A fitted model's guesses for real and hypothetical materials (not first-principles results):

[ML-r²SCAN] BaMgAuGa2 (space group Imm2): ratio of absorption cross-section to particle volume for a small sphere suspended in water at wavelengths of 700 to 1350 nm = 5.83 μm²/μm³
[ML-r²SCAN] Zr6Ag9Pd2Au8 (space group #62): ratio of absorption cross-section to particle volume for a small sphere suspended in water at wavelengths of 700 to 1350 nm = 5.25 μm²/μm³
[ML-r²SCAN] Ti2GaPt5 (space group #160): ratio of absorption cross-section to particle volume for a small sphere suspended in water at wavelengths of 700 to 1350 nm = 3.48 μm²/μm³
[ML-r²SCAN] VTc6GeAs8 (space group C2/c): ratio of absorption cross-section to particle volume for a small sphere suspended in water at wavelengths of 700 to 1350 nm = 3.61 μm²/μm³
[ML-r²SCAN] ScNi4Ge2 (space group R-3m): ratio of absorption cross-section to particle volume for a small sphere suspended in water at wavelengths of 700 to 1350 nm = 5.61 μm²/μm³
[ML-r²SCAN] YAg3Pt2 (space group R-3m): ratio of absorption cross-section to particle volume for a small sphere suspended in water at wavelengths of 700 to 1350 nm = 5.30 μm²/μm³
[ML-r²SCAN] HfVZnF (space group I-4m2): ratio of absorption cross-section to particle volume for a small sphere suspended in water at wavelengths of 700 to 1350 nm = 4.51 μm²/μm³
[ML-r²SCAN] BaRuPt2Ga (space group #119): ratio of absorption cross-section to particle volume for a small sphere suspended in water at wavelengths of 700 to 1350 nm = 5.12 μm²/μm³
[ML-r²SCAN] Mo4MnFe3Si4 (space group #6): ratio of absorption cross-section to particle volume for a small sphere suspended in water at wavelengths of 700 to 1350 nm = 3.85 μm²/μm³
[ML-r²SCAN+rVV10] IrAuSb2 (space group P63mc): ratio of absorption cross-section to particle volume for a small sphere suspended in water at wavelengths of 700 to 1350 nm = 5.40 μm²/μm³
[ML-r²SCAN] Mo3IrB3 (space group Cmcm): ratio of absorption cross-section to particle volume for a small sphere suspended in water at wavelengths of 700 to 1350 nm = 3.23 μm²/μm³
[ML-r²SCAN] La4SnAsPd4 (space group #10): ratio of absorption cross-section to particle volume for a small sphere suspended in water at wavelengths of 700 to 1350 nm = 5.99 μm²/μm³
[ML-r²SCAN] YPd2Ga2 (space group #139): ratio of absorption cross-section to particle volume for a small sphere suspended in water at wavelengths of 700 to 1350 nm = 3.77 μm²/μm³
[ML-r²SCAN] Mg7Zn2Ag8Pt19 (space group #123): ratio of absorption cross-section to particle volume for a small sphere suspended in water at wavelengths of 700 to 1350 nm = 4.70 μm²/μm³
[ML-r²SCAN] PdNi2 (space group #63): ratio of absorption cross-section to particle volume for a small sphere suspended in water at wavelengths of 700 to 1350 nm = 3.22 μm²/μm³
[ML-r²SCAN] Ra2LaAg3O6 (space group #123): ratio of absorption cross-section to particle volume for a small sphere suspended in water at wavelengths of 700 to 1350 nm = 19.8 μm²/μm³